Source of all values: a machine-learned model estimating the named method's output, not calculations or measurements. Some random noise has been added.

Applied to an extra Na atom between lattice sites trapped at an empty C lattice site in 4H-SiC (remark: all defects neutral), estimated HSE06 gives the binding energy as 2.8 eV.
Estimated HSE06 predicts the defect binding energy (pair and separate parts all uncharged, positive means bound) for ZrSiO4 containing Pd at an interstitial site and Ga occupying one Zr site as nearest neighbours to be about 6.0 eV.
The estimated HSE06 prediction for the neutral-state binding energy of the Li_i defect paired with W at a site normally held by Si at nearest-neighbour distance in 4H-SiC is about 2.20 eV.
The pairwise binding energy that estimated HSE06 assigns to C (Fd-3m) containing Cr at an interstitial site and Nb on the C sublattice as nearest neighbours (remark: all defects neutral) is 2.6 eV.
Note that the estimated HSE06 defect-defect binding energy for a defect pair in bixbyite In2O3 with the Mn_In substitutional defect next to a single Mg atom replacing In (remark: all defects neutral) is 1.0 eV.
In the case of a pair of adjacent defects in diamond comprising a single As atom replacing C and one Mo atom in an interstitial position, the pairing energy (isolated neutral defects minus neutral pair, positive if bound) from estimated HSE06 is 1.1 eV.
[estimated HSE06] The defect binding energy (pair and separate parts all uncharged, positive means bound) for the 1NN complex of Sc occupying one Al site with vanadium substituting for La in rhombohedral LaAlO3 is about 1.0 eV.
Based on estimated HSE06, the complex binding energy (sum of the two neutral formation energies minus that of the neutral pair) for Ru at an interstitial site as a nearest neighbour of interstitial Cl in bulk 2H-WSe2 is estimated at 1.7 eV.
The value we adopt for the estimated HSE06 binding energy (drop in energy from two distant neutral defects to one neutral pair) of the first-neighbour pair formed by Ge on the In sublattice and a single Na interstitial in In2O3 is 0.23 eV.
In this work, the binding energy (neutral pair relative to its separate neutral parts, positive if bound) for the first-neighbour pair formed by an interstitial Ti atom and the P_O substitutional defect in rhombohedral LaAlO3 at the estimated HSE06 level is 4.7 eV.
System: the 1NN complex of an extra Sc atom between lattice sites with one Mo atom in place of a host Ge atom in GeO2 (P3121); functional: estimated HSE06; pair binding energy (neutral charge states, negative if unbound): 3.00 eV.
